Approximate values from a learned model for real and hypothetical materials (not calculations).

With ML-r²SCAN+rVV10, we obtain for ZrRb2Br2F4 (space group C2/m, No. 12) an average electron effective mass of 8.5 m0.